ML estimates for real and hypothetical materials:

ML-r2SCAN shifted to the HSE06 gap run on orthorhombic YGeO₂N (space group Cmcm, No. 63) finished: limiting efficiency of a 0.5-micrometre-thick solar cell based on the direct absorption spectrum = 0 %
ML-r²SCAN run on trigonal LaPu₂O₆ (space group P-3m1, No. 164) finished: min(E_non-FM) − EFM = 7 meV per magnetic atom
ML-r²SCAN run on tetragonal Hf₈MgNb₂Ir₇ (space group P4/mmm, No. 123) finished: 450 nm reflectance = 46 %
ML-r2SCAN+rVV10 and r2SCAN run on trigonal NiW₇O₂₃ (space group P3m1, No. 156) finished: maximum polar-mode LO frequency ωLO = 1058 cm-1